Estimated by a model fitted to DFT

- orthorhombic HfO$_2$ (Pca2$_1$), tungsten-tin pair ($\mathrm{W_{Hf}}$–$\mathrm{Sn_{Hf}}$): ML-estimated DFT-HSE06 E$_{bind}$ ($\mathrm{Sn_{Hf}}^{×}$ + $\mathrm{W_{Hf}}^{×}$ → ($\mathrm{Sn_{Hf}}$–$\mathrm{W_{Hf}}$)$^{×}$, energy released on pairing) 0.08 eV
- 4H-SiC, sulfur-beryllium pair ($\mathrm{S_{Si}}$–$\mathrm{Be_{Si}}$): ML-predicted DFT-HSE06 (remark: shallow levels aren't counted) donor level (+1/0) above E$_v$ 0.25 eV